These calculated values have been blurred a little, so none is exact

{"compound": "BN", "space_group": "F-43m", "system": "H migration by the interstitial mechanism, zinc-blende, charge +1", "method": "approximate r2SCAN", "migration barrier (in all three dimensions) [eV]": 0.28}
{"compound": "wurtzite ZnO", "space_group": "P6_3mc", "system": "substitutional Cl impurity at the O site neighboring a substitutional In impurity at the Zn site", "method": "approximate HSE06", "binding energy (positive if they attract) (Cl_O(+1) + In_Zn(+1) → Cl_O–In_Zn(+2)) [eV]": -0.63}
{"compound": "wurtzite GaN", "space_group": "P6_3mc", "system": "substitutional In impurity at the Ga site neighboring a Ga self-interstitial", "method": "approximate HSE06", "remark": "the host may rearrange around In_Ga–Ga_i(-1)", "binding energy (positive if they attract) (In_Ga(0) + Ga_i(+1) + 2 e⁻ → In_Ga–Ga_i(-1)) [eV]": 0.74}
{"compound": "cubic Y2O3", "system": "substitutional Zr impurity at the Y site neighboring interstitial H", "method": "approximate HSE06", "binding energy (positive if they attract) (Zr_Y(+1) + H_i(-1) → Zr_Y–H_i(0)) [eV]": 0.24}
{"compound": "wurtzite AlN", "space_group": "P6_3mc", "system": "substitutional Ca impurity at the Al site neighboring a vacancy on the N sublattice", "method": "approximate HSE06", "binding energy (positive if they attract) (Ca_Al(-1) + v_N(0) → Ca_Al–v_N(-1)) [eV]": 0.98}
{"compound": "zinc-blende GaP", "space_group": "F-43m", "system": "Si on Ga's site next to Si on Ga's site", "method": "approximate HSE06", "transition level above valence band (+1/0) [eV]": 1.64}
{"compound": "zincblende GaAs", "space_group": "F-43m", "system": "substitutional B impurity at the Ga site neighboring a vacancy on the Ga sublattice", "method": "approximate HSE06", "remark": "B_Ga–v_Ga can rearrange into a lower defect; v_Ga can rearrange into a lower defect", "binding energy (positive if they attract) (B_Ga(0) + v_Ga(-2) → B_Ga–v_Ga(-2)) [eV]": -0.01}
{"compound": "α-quartz SiO2", "space_group": "P3221", "system": "Al on Si's site next to Ge on Si's site", "method": "approximate HSE06", "binding energy (positive if they attract) (Al_Si(0) + Ge_Si(0) → Al_Si–Ge_Si(0)) [eV]": -0.22}
{"compound": "diamond cubic Si", "space_group": "Fd-3m", "system": "C at a substitutional site neighboring Sb at a substitutional site", "method": "approximate HSE06", "binding energy (positive if they attract) (between neutral defects) [eV]": -0.03}
{"compound": "c-In2O3", "system": "substitutional Hf impurity at the In site neighboring a substitutional N impurity at the O site", "method": "approximate HSE06", "binding energy (positive if they attract) (Hf_In(+1) + N_O(+1) → Hf_In–N_O(+2)) [eV]": -0.22}
{"compound": "GeO2", "space_group": "P42/mnm", "system": "N migration by the vacancy mechanism, rutile, on O's site, paired with a vacancy of O, charge +1", "method": "approximate HSE06", "migration barrier (in all three dimensions) [eV]": 2.8}
{"compound": "monoclinic ZrO2", "space_group": "P2_1/c", "system": "substitutional C impurity at the O site neighboring a substitutional Sr impurity at the Zr site", "method": "approximate HSE06", "binding energy (positive if they attract) (Fermi level at the conduction band's bottom) [eV]": -1.6}
{"compound": "monoclinic Hf1 O4 Zr1", "space_group": "Pc", "system": "vacancy on the Zr sublattice neighboring interstitial H, ordered alloy", "method": "approximate HSE06", "remark": "v_Zr–H_i(-5) may not be converged; v_Zr can rearrange into a lower defect", "binding energy (positive if they attract) (Fermi level at the conduction band's bottom) [eV]": -0.08}
{"compound": "diamond-cubic C", "system": "interstitial Ga (Ga(i)) diffusion, charge state +1", "method": "approximate r2SCAN", "migration barrier (along [0 1 1]) [eV]": 3.67}
{"compound": "zincblende ZnSe", "system": "Ga–vacancy pair moving on the Zn sublattice, charge state -1", "method": "approximate r2SCAN", "migration barrier (in all three dimensions) [eV]": 1.15}
{"compound": "cubic Sc2O3", "space_group": "Ia-3", "system": "substitutional Al impurity at the Sc site neighboring a vacancy on the Sc sublattice", "method": "approximate HSE06", "binding energy (positive if they attract) (Al_Sc(0) + v_Sc(-3) → Al_Sc–v_Sc(-3)) [eV]": -0.04}
{"compound": "ferroelectric orthorhombic HfO2", "system": "substitutional Mg impurity at the Hf site neighboring a substitutional Ta impurity at the Hf site", "method": "approximate HSE06", "remark": "the host may rearrange around Mg_Hf–Ta_Hf(+1)", "transition level above valence band (+1/-1) [eV]": 0.74}
{"compound": "2H-MoS2", "space_group": "P6_3/mmc", "system": "substitutional Cl impurity at the S site neighboring a substitutional Cl impurity at the S site", "method": "approximate HSE06", "remark": "Cl_S–Cl_S(+2) has its parts in two layers", "binding energy (positive if they attract) (Cl_S(+1) + Cl_S(+1) → Cl_S–Cl_S(+2)) [eV]": -0.54}
{"compound": "2H-WSe2", "system": "vacancy on the W sublattice", "method": "approximate HSE06", "remark": "at or just beyond a band edge in HSE06", "transition level above valence band (+1/0) [eV]": -0.51}
{"compound": "MgO", "space_group": "Fm-3m", "system": "Li on Mg's site next to Na on Mg's site", "method": "approximate HSE06", "transition level above valence band (0/-1) [eV]": 0.44}
{"compound": "4H-SiC", "system": "substitutional F impurity at the C site neighboring antisite Si on the C sublattice", "method": "approximate HSE06", "binding energy (positive if they attract) (between neutral defects) [eV]": 1.71}
{"compound": "α-Al2O3", "space_group": "R-3c", "system": "substitutional Ga impurity at the Al site neighboring a substitutional La impurity at the Al site", "method": "approximate HSE06", "transition level below conduction band (+2/+1) [eV]": 8.08}
{"compound": "beta-Ga2O3", "system": "substitutional Al impurity at the Ga site neighboring a substitutional F impurity at the O site", "method": "approximate HSE06", "binding energy (positive if they attract) (between neutral defects) [eV]": 0.06}
{"compound": "β-Si3N4", "space_group": "P6_3/m", "system": "vacancy on the N sublattice neighboring interstitial H", "method": "approximate HSE06", "remark": "the host may rearrange around v_N–H_i(0)", "transition level above valence band (0/-2) [eV]": 4.13}